A fitted model's guesses for possibly hypothetical materials (not simulated directly):

Q: What does ML-r2SCAN give for Pt2S3Ti2Zr9 [I4/mcm]?
A: The interband ε2 (2 eV) is 21.9.

Q: What does ML-r2SCAN give for Hf5Rh4Zn [P4/mmm]?
A: The interband ε2 (2 eV) is 12.3.

Task: estimate the ML-r2SCAN result for Ga2IrRhY2 [Pmc2_1].
Answer: interband ε2 (2 eV) 16.6

Task: estimate the ML-r2SCAN+rVV10 result for BrCr2 [C2/m].
Answer: interband ε2 (2 eV) 9.6

Task: estimate the ML-r2SCAN result for Ru3W [P6_3/mmc].
Answer: interband ε2 (2 eV) 37.9

Task: estimate the ML-r2SCAN result for Al4Ru21TbTc7 [P4_2/mmc].
Answer: interband ε2 (2 eV) 40.5

Task: estimate the ML-r2SCAN result for Cu5NZn2 [P4/mmm].
Answer: interband ε2 (2 eV) 9.1

Q: What does ML-r2SCAN give for Ca2Ga2Y [P4/mbm]?
A: The interband ε2 (2 eV) is 12.2.

Q: What does ML-r2SCAN give for In10La3Mg2Y3 [P1]?
A: The interband ε2 (2 eV) is 22.9.

Task: estimate the ML-r2SCAN result for Ti2ZrB6 [P6/mmm].
Answer: interband ε2 (2 eV) 23.2

Q: What does ML-r2SCAN give for Al5P4 [P-1]?
A: The interband ε2 (2 eV) is 4.34.

Task: estimate the ML-r2SCAN result for Ru2TaPt2Ga5 [P4/mbm].
Answer: interband ε2 (2 eV) 19.3

Q: What does ML-r2SCAN give for B3Ca2Ge2P2Pd [I4mm]?
A: The interband ε2 (2 eV) is 12.2.

Q: What does ML-r2SCAN give for AlFeIrSc [F-43m]?
A: The interband ε2 (2 eV) is 17.7.

Task: estimate the ML-r2SCAN result for ZrTaMnRu [P4mm].
Answer: interband ε2 (2 eV) 28.3

Q: What does ML-r2SCAN give for PtSn4 [P4/mmm]?
A: The interband ε2 (2 eV) is 27.3.

Task: estimate the ML-r2SCAN result for DyInPt4 [Cm].
Answer: interband ε2 (2 eV) 23.9

Q: What does ML-r2SCAN give for Ag2LaPd4Sc [R-3m]?
A: The interband ε2 (2 eV) is 12.8.

Task: estimate the ML-r2SCAN result for Ba3GaMn2Sc2 [Immm].
Answer: interband ε2 (2 eV) 13.3

Task: estimate the ML-r2SCAN result for CaGaOSc2 [P4/mmm].
Answer: interband ε2 (2 eV) 22.4

Q: What does ML-r2SCAN+rVV10 give for LaSb14U9 [Amm2]?
A: The interband ε2 (2 eV) is 18.0.

Q: What does ML-r2SCAN+rVV10 give for Al5Sb6Y [C2/m]?
A: The interband ε2 (2 eV) is 16.0.

Q: What does ML-r2SCAN give for Co6MgSi6 [P6/mmm]?
A: The interband ε2 (2 eV) is 11.6.

Q: What does ML-r2SCAN give for TiMnRhSn [F-43m]?
A: The interband ε2 (2 eV) is 19.0.

Task: estimate the ML-r2SCAN result for Mg8Sb2Zn [C2/m].
Answer: interband ε2 (2 eV) 25.8

Q: What does ML-r2SCAN give for Hf3IrMg2 [R-3m]?
A: The interband ε2 (2 eV) is 21.9.

Q: What does ML-r2SCAN give for Al2CuSc [Cmcm]?
A: The interband ε2 (2 eV) is 22.7.

Q: What does ML-r2SCAN give for Ba3O9RhTe2 [P-3m1]?
A: The interband ε2 (2 eV) is 3.93.

Q: What does ML-r2SCAN give for Ag3GaHf4 [I4/mmm]?
A: The interband ε2 (2 eV) is 16.6.

Q: What does ML-r2SCAN give for As3GdPd [Pbcm]?
A: The interband ε2 (2 eV) is 18.8.

Q: What does ML-r2SCAN give for Y3InPd18W2 [P4/mmm]?
A: The interband ε2 (2 eV) is 31.1.

Q: What does ML-r2SCAN give for AlInIr2Sr2 [Ibam]?
A: The interband ε2 (2 eV) is 18.3.